These calculated values have been blurred a little, so none is exact.

Property: migration energy for two-dimensional diffusion in the (0 0 1) plane; system: Br hopping between interstitial positions in rhombohedral YOF (1- charge state) (remark: In r2SCAN a form with the displaced host atom further from the guest, or the host further rearranged, lies up to 0.3 eV below the lowest compact form); approximate hybrid DFT (HSE06) value: about 1.36 eV.
The predicted migration barrier in all three dimensions for Ge hopping between interstitial positions in ZnSe (neutral charge state), using approximate hybrid DFT (HSE06), is about 0.8 eV.
Density functional theory with approximate hybrid DFT (HSE06) puts the migration energy barrier along the [0 0 1] direction for vanadium hopping between interstitial positions in polar orthorhombic HfO2 (2+ charge state, unpaired electrons: 3) (remark: r2SCAN's barrier changed by +0.32 eV from the smaller supercell to the larger, so it may not be converged in the cell's size) at 3.37 eV.
Our approximate DFT (r2SCAN) estimate of the migration barrier in all three dimensions for the F–vacancy pair moving on the O sublattice in zircon-type ZrSiO4 (1+ charge state) (remark: At the highest saddle the closed shell isn't the lowest electronic state) is about 4.22 eV.
Note that the approximate hybrid DFT (HSE06) migration barrier in all three dimensions for Br hopping between interstitial positions in zinc-blende ZnS (1- charge state) is about 0.4 eV.
